Estimates from a network trained on simulations for materials that may not exist (not calculations).

Q: What does ML-HSE06+SOC give for an InAs/In₀.₂₅Al₀.₇₅As₀.₄₃₇₅Sb₀.₅₆₂₅ heterostructure, (001) orientation, at the in-plane lattice constant of InSb?
A: The predicted bandgap of InAs is 0.075 eV.

Task: estimate the ML-HSE06+SOC result for an InₓGa₁₋ₓAs (x = 0.4375)/In₀.₇₅Ga₀.₂₅As₀.₅P₀.₅ heterostructure, (001) orientation, at the in-plane lattice constant of InP.
Answer: predicted bandgap of In₀.₄₃₇₅Ga₀.₅₆₂₅As 0.63 eV

Q: What does ML-HSE06+SOC give for an In₀.₁₈₇₅Al₀.₀₆₂₅Ga₀.₇₅As/In₀.₆₂₅Al₀.₃₇₅As₀.₈₁₂₅P₀.₁₈₇₅ heterostructure, (001) orientation, at the in-plane lattice constant of InP?
A: The predicted bandgap of In₀.₁₈₇₅Al₀.₀₆₂₅Ga₀.₇₅As is 0.72 eV.

Task: estimate the ML-HSE06+SOC result for a CdTe/CdS₁₋ₓTeₓ (x = 0.75) heterostructure, (110) orientation, at the in-plane lattice constant of CdTe.
Answer: predicted bandgap of CdTe 1.27 eV

Task: estimate the ML-HSE06+SOC result for an AlₓGa₁₋ₓSb (x = 0.0625)/InₓAl₁₋ₓAs (x = 0.4375) heterostructure, (001) orientation, at the in-plane lattice constant of In₀.₂₅Ga₀.₇₅Sb.
Answer: predicted bandgap of Al₀.₀₆₂₅Ga₀.₉₃₇₅Sb 0.447 eV

Q: What does ML-HSE06+SOC give for a ZnSe/GaAs₁₋ₓSbₓ (x = 0.25) heterostructure, (110) orientation, at the in-plane lattice constant of GaAs?
A: The predicted bandgap of ZnSe is 2.34 eV.

Task: estimate the ML-HSE06+SOC result for Al0.3125Ga0.6875As/Al0.75Ga0.25As on GaAs(001).
Answer: predicted bandgap of Al₀.₃₁₂₅Ga₀.₆₈₇₅As 1.72 eV

Task: estimate the ML-HSE06+SOC result for a GaAs₁₋ₓPₓ (x = 0.625)/In₀.₁₂₅Al₀.₁₂₅Ga₀.₇₅P heterostructure, (001) orientation, at the in-plane lattice constant of GaP.
Answer: predicted bandgap of GaAs₀.₃₇₅P₀.₆₂₅ 1.88 eV

Task: estimate the ML-HSE06+SOC result for a Si/Ge₁₋ₓSnₓ (x = 0.09375) heterostructure, (001) orientation, at the in-plane lattice constant of Si₀.₃₇₅Ge₀.₆₂₅.
Answer: predicted bandgap of Si 0.70 eV

Task: estimate the ML-HSE06+SOC result for a MgS₁₋ₓSeₓ (x = 0.5)/Ge heterostructure, (001) orientation, at the in-plane lattice constant of InP.
Answer: predicted bandgap of MgS₀.₅Se₀.₅ 3.84 eV

Q: What does ML-HSE06+SOC give for an In₀.₆₈₇₅Al₀.₃₁₂₅As₀.₀₆₂₅Sb₀.₉₃₇₅/In₀.₈₁₂₅Al₀.₀₆₂₅Ga₀.₁₂₅Sb heterostructure, (110) orientation, at the in-plane lattice constant of InAs?
A: The predicted bandgap of In₀.₆₈₇₅Al₀.₃₁₂₅As₀.₀₆₂₅Sb₀.₉₃₇₅ is 0.58 eV.

Task: estimate the ML-HSE06+SOC result for an InₓGa₁₋ₓAs (x = 0.75)/GaAs heterostructure, (001) orientation, at the in-plane lattice constant of GaAs.
Answer: predicted bandgap of In₀.₇₅Ga₀.₂₅As 0.478 eV

Q: What does ML-HSE06+SOC give for In0.8125Ga0.1875As0.8125Sb0.1875/InP0.875Sb0.125 on GaSb(001)?
A: The predicted bandgap of In₀.₈₁₂₅Ga₀.₁₈₇₅As₀.₈₁₂₅Sb₀.₁₈₇₅ is 0.141 eV.

Task: estimate the ML-HSE06+SOC result for an AlₓGa₁₋ₓSb (x = 0.75)/Al₀.₄₃₇₅Ga₀.₅₆₂₅As₀.₀₆₂₅Sb₀.₉₃₇₅ heterostructure, (001) orientation, at the in-plane lattice constant of GaSb.
Answer: predicted bandgap of Al₀.₇₅Ga₀.₂₅Sb 1.35 eV

Q: What does ML-HSE06+SOC give for GaAs0.25Sb0.75/Hg0.375Cd0.625Se on Hg0.125Mg0.875S(001)?
A: The predicted bandgap of GaAs₀.₂₅Sb₀.₇₅ is 0.64 eV.

Task: estimate the ML-HSE06+SOC result for a Si₁₋ₓGeₓ (x = 0.34375)/AlₓGa₁₋ₓAs (x = 0.0625) heterostructure, (001) orientation, at the in-plane lattice constant of Si₀.₅Ge₀.₅.
Answer: predicted bandgap of Si₀.₆₅₆₂₅Ge₀.₃₄₃₇₅ 0.94 eV

Task: estimate the ML-HSE06+SOC result for In0.75Al0.25As0.875Sb0.125/In0.1875Al0.8125As0.8125Sb0.1875 on InAs(001).
Answer: predicted bandgap of In₀.₇₅Al₀.₂₅As₀.₈₇₅Sb₀.₁₂₅ 0.57 eV

Q: What does ML-HSE06+SOC give for a Hg₀.₄₃₇₅Cd₀.₅₆₂₅S₀.₃₇₅Se₀.₆₂₅/AlAs₁₋ₓSbₓ (x = 0.8125) heterostructure, (001) orientation, at the in-plane lattice constant of In₀.₀₆₂₅Ga₀.₉₃₇₅Sb?
A: The predicted bandgap of Hg₀.₄₃₇₅Cd₀.₅₆₂₅S₀.₃₇₅Se₀.₆₂₅ is 0.69 eV.

Q: What does ML-HSE06+SOC give for an In₀.₁₈₇₅Al₀.₁₈₇₅Ga₀.₆₂₅N/AlₓGa₁₋ₓN (x = 0.375) heterostructure, (0001) orientation, at the in-plane lattice constant of Al₀.₁₈₇₅Ga₀.₈₁₂₅N?
A: The predicted bandgap of In₀.₁₈₇₅Al₀.₁₈₇₅Ga₀.₆₂₅N is 2.84 eV.

Task: estimate the ML-HSE06+SOC result for a ZnS₁₋ₓTeₓ (x = 0.125)/In₀.₄₃₇₅Al₀.₁₂₅Ga₀.₄₃₇₅As heterostructure, (001) orientation, at the in-plane lattice constant of GaAs.
Answer: predicted bandgap of ZnS₀.₈₇₅Te₀.₁₂₅ 2.30 eV

Task: estimate the ML-HSE06+SOC result for an InₓAl₁₋ₓAs (x = 0.6875)/In₀.₆₂₅Ga₀.₃₇₅As₀.₈₁₂₅P₀.₁₈₇₅ heterostructure, (110) orientation, at the in-plane lattice constant of InP.
Answer: predicted bandgap of In₀.₆₈₇₅Al₀.₃₁₂₅As 1.03 eV

Task: estimate the ML-HSE06+SOC result for an AlₓGa₁₋ₓP (x = 0.5625)/In₀.₀₆₂₅Al₀.₉₃₇₅As₀.₅P₀.₅ heterostructure, (110) orientation, at the in-plane lattice constant of GaP.
Answer: predicted bandgap of Al₀.₅₆₂₅Ga₀.₄₃₇₅P 2.21 eV

Q: What does ML-HSE06+SOC give for InAs/In0.375Al0.625As0.5625Sb0.4375 on InP(001)?
A: The predicted bandgap of InAs is 0.323 eV.

Q: What does ML-HSE06+SOC give for a GaAs/Al₀.₃₁₂₅Ga₀.₆₈₇₅As₀.₁₈₇₅P₀.₈₁₂₅ heterostructure, (110) orientation, at the in-plane lattice constant of GaAs?
A: The predicted bandgap of GaAs is 1.30 eV.

Q: What does ML-HSE06+SOC give for a ZnSe₁₋ₓTeₓ (x = 0.75)/In₀.₇₅Al₀.₂₅As₀.₆₂₅P₀.₃₇₅ heterostructure, (001) orientation, at the in-plane lattice constant of InP?
A: The predicted bandgap of ZnSe₀.₂₅Te₀.₇₅ is 1.83 eV.

Task: estimate the ML-HSE06+SOC result for a Si₁₋ₓGeₓ (x = 0.375)/GaAs heterostructure, (110) orientation, at the in-plane lattice constant of GaAs.
Answer: predicted bandgap of Si₀.₆₂₅Ge₀.₃₇₅ 0.89 eV

Task: estimate the ML-HSE06+SOC result for a CdₓMg₁₋ₓS (x = 0.0625)/InₓGa₁₋ₓAs (x = 0.3125) heterostructure, (110) orientation, at the in-plane lattice constant of GaAs.
Answer: predicted bandgap of Cd₀.₀₆₂₅Mg₀.₉₃₇₅S 4.37 eV

Task: estimate the ML-HSE06+SOC result for In0.8125Ga0.1875As0.375P0.625/GaP on InP(001).
Answer: predicted bandgap of In₀.₈₁₂₅Ga₀.₁₈₇₅As₀.₃₇₅P₀.₆₂₅ 1.06 eV

Q: What does ML-HSE06+SOC give for InAs0.4375P0.5625/In0.1875Al0.8125P0.25Sb0.75 on InAs(001)?
A: The predicted bandgap of InAs₀.₄₃₇₅P₀.₅₆₂₅ is 0.69 eV.

Q: What does ML-HSE06+SOC give for an Al₀.₁₈₇₅Ga₀.₈₁₂₅As₀.₀₆₂₅P₀.₉₃₇₅/AlₓGa₁₋ₓP (x = 0.5625) heterostructure, (001) orientation, at the in-plane lattice constant of GaAs₀.₁₂₅P₀.₈₇₅?
A: The predicted bandgap of Al₀.₁₈₇₅Ga₀.₈₁₂₅As₀.₀₆₂₅P₀.₉₃₇₅ is 2.20 eV.

Q: What does ML-HSE06+SOC give for an InₓGa₁₋ₓAs (x = 0.25)/AlₓGa₁₋ₓAs (x = 0.4375) heterostructure, (001) orientation, at the in-plane lattice constant of In₀.₂₅Al₀.₇₅As?
A: The predicted bandgap of In₀.₂₅Ga₀.₇₅As is 0.85 eV.

Q: What does ML-HSE06+SOC give for an In₀.₀₆₂₅Ga₀.₉₃₇₅As₀.₆₂₅Sb₀.₃₇₅/In₀.₃₇₅Al₀.₀₆₂₅Ga₀.₅₆₂₅As₀.₆₂₅P₀.₃₇₅ heterostructure, (110) orientation, at the in-plane lattice constant of ZnS₀.₆₂₅Te₀.₃₇₅?
A: The predicted bandgap of In₀.₀₆₂₅Ga₀.₉₃₇₅As₀.₆₂₅Sb₀.₃₇₅ is 0.73 eV.